Machine-learning estimates (not simulated directly):

According to ML-HSE06, F on O's site in CdMoTeO6 (P-421m) (remark: further charges may be stable) has a (+/0) charge transition level above the VBM of 3.1 eV.

At the ML-HSE06 level, an O self-interstitial (O_{i}) in Ga2Si2O7 (P2_1/c, no. 14) (remark: further charges may be stable) shows a (+/0) charge transition level above the VBM of 1.6 eV.

At the ML-r2SCAN with HSE06 band edges level, a F-site vacancy (V_{F}) in Fe3LaBaAs3F24 (R-3, no. 148) (remark: further charges may be stable) shows a (+/0) charge transition level above the VBM of 2.1 eV.

According to ML-HSE06, a substitutional Al impurity at the C site (Al_{C}) in SnZrC2 (Pna2_1, no. 33) (remark: further charges may be stable) has a (+/0) charge transition level above the VBM of 1.0 eV.

According to ML-r2SCAN with HSE06 band edges, a substitutional S impurity at the O site (S_{O}) in calcium dioxide (C2/c, no. 15) (remark: further charges may be stable) has a (+/0) charge transition level above the VBM of 1.2 eV.

At the ML-DD-RSH-CAM level, a substitutional Ce impurity at the In site (Ce_{In}) in In3PO4 (P6_3, no. 173) (remark: further charges may be stable) shows a (+/0) charge transition level above the VBM of 0.9 eV.

At the ML-r2SCAN with HSE06 band edges level, a Zn-site vacancy (V_{Zn}) in Sn2ZnMgAs4 (I-4, no. 82) (remark: further charges may be stable) shows a (+/0) charge transition level above the VBM of 0.3 eV.

According to ML-r2SCAN with HSE06 band edges, an In self-interstitial (In_{i}) in InNa4K2P2S13 (C2/m, no. 12) (remark: further charges may be stable) has a (+/0) charge transition level above the VBM of 1.9 eV.

At the ML-r2SCAN with HSE06 band edges level, H at an interstitial site (H_{i}) in AuOF (R-3, no. 148) (remark: further charges may be stable) shows a (+/0) charge transition level above the VBM of 1.9 eV.

At the ML-DD-RSH-CAM level, interstitial H in Al2Mo3O12 (Pbcn) (remark: further charges may be stable) shows a (+/0) charge transition level above the VBM of 5.0 eV.

At the ML-HSE06 level, a Ba-site vacancy (V_{Ba}) in ZrBa3F10 (Cmcm, no. 63) (remark: further charges may be stable) shows a (+/0) charge transition level above the VBM of 1.2 eV.

At the ML-r2SCAN with HSE06 band edges level, a P-on-Al antisite defect (P_{Al}) in aluminium metaphosphate (C2/c, no. 15) (remark: further charges may be stable) shows a (+/0) charge transition level above the VBM of 3.5 eV.

At the ML-HSE06 level, Br on O's site in In2Ti2O7 (C2/m) (remark: further charges may be stable) shows a (+/0) charge transition level above the VBM of 4.0 eV.

According to ML-HSE06, a substitutional Au impurity at the Si site (Au_{Si}) in Ba2SiSe4 (P2_1/m, no. 11) (remark: further charges may be stable) has a (+/0) charge transition level above the VBM of 0.8 eV.

At the ML-HSE06 level, a Hg-on-Al antisite defect (Hg_{Al}) in AuHg4AgAl2Se8 (Immm, no. 71) (remark: further charges may be stable) shows a (+/0) charge transition level above the VBM of 0.1 eV.

According to ML-HSE06, a substitutional Nb impurity at the Zr site (Nb_{Zr}) in barium zirconium oxide (R-3c, no. 167) (remark: further charges may be stable) has a (+/0) charge transition level above the VBM of 3.8 eV.

At the ML-DD-RSH-CAM level, Ni on Sn's site in Ag2ZnSnS4 (I-42m) (remark: further charges may be stable) shows a (+/0) charge transition level above the VBM of 0.0 eV.

According to ML-r2SCAN+rVV10 with HSE06 band edges, a substitutional F impurity at the Se site (F_{Se}) in TeSe (P1, no. 1) (remark: further charges may be stable) has a (+/0) charge transition level above the VBM of 0.5 eV.

According to ML-HSE06, H at an interstitial site (H_{i}) in double perovskite MoZnBa2O6 (remark: further charges may be stable) has a (+/0) charge transition level above the VBM of 3.1 eV.

According to ML-DD-RSH-CAM, a Te-on-Co antisite defect (Te_{Co}) in CoAgTe2O8 (P2/c, no. 13) (remark: further charges may be stable) has a (+/0) charge transition level above the VBM of 2.1 eV.

At the ML-r2SCAN+rVV10 with HSE06 band edges level, Gd on W's site in CsTaWO6 (P4122) (remark: further charges may be stable; 4f levels left out) shows a (+/0) charge transition level above the VBM of 1.2 eV.

At the ML-r2SCAN+rVV10 with HSE06 band edges level, an Y self-interstitial (Y_{i}) in AgYSrTe3 (Pnma, no. 62) (remark: further charges may be stable) shows a (+/0) charge transition level above the VBM of 1.4 eV.

According to ML-r2SCAN with HSE06 band edges, interstitial O in Sr2BiO2(AsO4) (Amm2) (remark: further charges may be stable) has a (+/0) charge transition level above the VBM of 0.6 eV.

At the ML-r2SCAN with HSE06 band edges level, P on B's site in Ba3(BO3)P (P63/mmc) (remark: further charges may be stable) shows a (+/0) charge transition level above the VBM of 0.1 eV.